# Surrogate-model predictions for known or invented materials

compound & symmetry & case & functional & remark & result \\
\hline
triclinic Cr4Co3As6PtO26 & P-1, triclinic & - & ML-r²SCAN+U & - & mean electron effective mass 4.5 electron masses \\
cubic GaSb (gallium(III) antimonide) & F-43m, cubic & O_Sb center & ML-HSE06 hybrid DFT & further charges may be stable & transition level above valence band (+1/0) 0.28 eV \\
amorphous Ga14Ti3Se73Te10 & - & - & ML-HSE06 hybrid DFT & a learned potential made the glass & predicted gap without tail states 1.66 eV \\
monoclinic Sr2AgTaO6 & P21/m, monoclinic & (100)-oriented surface & ML-r2SCAN meta-GGA & - & surface energy 0.92 J/m² \\
orthorhombic KZnAl2P3 & Ama2, orthorhombic & Mg_Al center, in the growth that favours it most & ML-r²SCAN with HSE06 band edges & further charges may be stable & formation energy with Fermi level in mid gap 0.46 eV \\
Zr & P63/mmc & dilute Cr solute & ML-r2SCAN meta-GGA & - & heat of solution from its element 0.77 eV \\
Cd (0001) [P63/mmc]/WO3 (001) [P4/nmm] stack & - & - & ML-r²SCAN+rVV10 with HSE06 band edges & this method failed a lab check & electron barrier -0.53 eV \\
Al3Lu deposited on HfO2 & - & - & ML-r2SCAN meta-GGA & a learned potential made the glass & unrelaxed work of separation 2.34 J/m² \\
Ba5Al3Ga2F25 & P3m1 & Al on Ba's site, in the growth that favours it most & ML-r²SCAN with HSE06 band edges & further charges may be stable & formation energy with Fermi level in mid gap 1.73 eV \\
tetragonal CuCd3AlTe5 & P4/ncc, tetragonal & - & ML-r²SCAN+rVV10 & without LO-TO splitting & highest zone-center phonon frequency 329 cm⁻¹ \\
TlAsSe2 & P63/mmc & - & ML-r²SCAN+rVV10 & - & static dielectric constant 91 \\
CaTiO3/Ba0.5Ca0.5Hf0.5Ti0.5O3 on a (001) Sr0.5Ca0.5HfO3 substrate & - & - & an ML model of a dielectric-dependent hybrid+SOC & this method failed a lab check & electron barrier from the first layer into the second 0.45 eV \\
rhombohedral NiZrO3 & R3c, rhombohedral & - & ML-r2SCAN meta-GGA & - & shear modulus 80 GPa \\
tetragonal In2SbP & P-4m2, tetragonal & P_Sb center, in the growth that favours it most & ML-r²SCAN+rVV10 with HSE06 band edges & further charges may be stable & formation energy with Fermi level in mid gap -0.03 eV \\
Mg3W on amorphous SiO2 & - & - & ML-r2SCAN meta-GGA & a learned potential made the glass; this method failed a lab check & effective work function 3.35 eV \\
melt-quenched amorphous SiYAlTiOxNy (Si:Y:Al:Ti = 42:31:21:6, O:N = 70:30) & - & - & an ML model of a learned potential & - & density 3.69 g/cm³ \\
triclinic In5C36Te5 & P1, triclinic & - & ML-r2SCAN meta-GGA & - & bulk modulus 70 GPa \\
LaScO3/NaSbO3 on Sr0.5Pb0.5TiO3(001) & - & - & an ML model of a dielectric-dependent hybrid+SOC & this method failed a lab check & electron barrier from the first layer into the second -3.80 eV \\
amorphous La38Zr24Hf20Al18 oxide & - & - & ML-r²SCAN+rVV10 & a learned potential made the glass & density 6.26 g/cm³ \\
orthorhombic TlTi6O4N4 & Pmmn, orthorhombic & (010)-oriented surface & ML-RPBE & - & adsorption energy of N by RPBE 2.00 eV \\
cubic Ni20Zn2GaPt6 & Fm-3m, cubic & (111)-oriented surface & ML-RPBE & - & adsorption energy of OH by RPBE 0.03 eV \\
TaSi2 (10-10) [P6422]/PtSi (101) [Pnma] & - & - & ML-r²SCAN+rVV10 & this method failed a lab check & work of separation 3.29 J/m² \\
LuMn2Te3W2O13 & P21/c & - & ML-r²SCAN+U and HSE06 & - & electronic permittivity 4.29 \\
melt-quenched amorphous As21Ge10Se53Te16 & - & - & ML-r²SCAN+rVV10 & a learned potential made the glass & Young's modulus 15.2 GPa \\